# Approximate values from a learned model

According to ML-r2SCAN+rVV10, the bismuth–phosphorus anti-site defect pair in BiP3Sn6 (#166) (charge: 0) has an energy to exchange two nearby atoms of 0.01 eV.
At the ML-r²SCAN level, the rhodium–scandium anti-site defect pair in Sc2RhSi6 (#55) (charge: 0) shows an energy to exchange two nearby atoms of 2.23 eV.
At the ML-r²SCAN level, the phosphorus–indium anti-site defect pair in MnPIn (#129) (charge: 0) shows an energy to exchange two nearby atoms of 1.95 eV.
At the ML-r2SCAN+rVV10 level, the bromine–selenium anti-site defect pair in Cu2P8Se3Br2 (#57) (charge: 0) shows an energy to exchange two nearby atoms of 1.67 eV.
According to ML-r²SCAN, the yttrium–iridium anti-site defect pair in YIr5 (#191) (charge: 0) has an energy to exchange two nearby atoms of 3.33 eV.
According to ML-r²SCAN, Pd and Al on each other's sites in La3Pd4Al4 (Immm) (charge: 0) has an energy to exchange two nearby atoms of 0.73 eV.
At the ML-r²SCAN level, the antimony–selenium anti-site defect pair in Ag3SbSe4 (#31) (charge: 0) shows an energy to exchange two nearby atoms of 2.22 eV.
According to ML-r²SCAN, the gold–ruthenium anti-site defect pair in Y4Ru3Au (#123) (charge: 0) has an energy to exchange two nearby atoms of -0.10 eV.
According to ML-r²SCAN, Si and Cd on each other's sites in BaCdSiO4 (P63) (charge: 0) has an energy to exchange two nearby atoms of 2.97 eV.
According to ML-r²SCAN, the copper–tin anti-site defect pair in SrCu4SnP2 (#129) (charge: 0) has an energy to exchange two nearby atoms of 1.60 eV.
At the ML-r²SCAN level, the selenium–sulfur anti-site defect pair in Si3Se5S (#84) (charge: 0) shows an energy to exchange two nearby atoms of 0.28 eV.
At the ML-r²SCAN level, the aluminum–niobium anti-site defect pair in Nb2AlC (#194) (charge: 0) shows an energy to exchange two nearby atoms of 2.63 eV.
At the ML-r²SCAN level, the sulfur–titanium anti-site defect pair in TiO(SO3) (#62) (charge: 0) shows an energy to exchange two nearby atoms of 3.04 eV.
At the ML-r²SCAN level, the lutetium–gallium anti-site defect pair in LuGaO3 (#185) (charge: 0) shows an energy to exchange two nearby atoms of 2.04 eV.
At the ML-r²SCAN level, the gallium–yttrium anti-site defect pair in YGaO3 (#62) (charge: 0) shows an energy to exchange two nearby atoms of 2.90 eV.
According to ML-r2SCAN+rVV10, the carbon–tellurium anti-site defect pair in HfCTe (#129) (charge: 0) has an energy to exchange two nearby atoms of 5.72 eV.
At the ML-r²SCAN level, Au and Ta on each other's sites in Ta5Au3 (I4/mcm) (charge: 0) shows an energy to exchange two nearby atoms of 0.99 eV.
According to ML-r²SCAN, the silicon–rhodium anti-site defect pair in BaRh2Si2 (#139) (charge: 0) has an energy to exchange two nearby atoms of 4.06 eV.
At the ML-r²SCAN level, the yttrium–tin anti-site defect pair in YRuSn3 (#223) (charge: 0) shows an energy to exchange two nearby atoms of 1.17 eV.
At the ML-r²SCAN level, the aluminum–cobalt anti-site defect pair in SrCo2Al9 (#191) (charge: 0) shows an energy to exchange two nearby atoms of 3.48 eV.
At the ML-r²SCAN level, the copper–tantalum anti-site defect pair in Hf2Ta3Cu (#166) (charge: 0) shows an energy to exchange two nearby atoms of 0.32 eV.
At the ML-r²SCAN level, the germanium–iron anti-site defect pair in SrFeGe (#62) (charge: 0) shows an energy to exchange two nearby atoms of 1.79 eV.
At the ML-r²SCAN level, the tellurium–copper anti-site defect pair in Ag2CuReO4Te (#19) (charge: 0) shows an energy to exchange two nearby atoms of 2.26 eV.
According to ML-r²SCAN, the germanium–barium anti-site defect pair in Ba2Ge (#62) (charge: 0) has an energy to exchange two nearby atoms of 3.90 eV.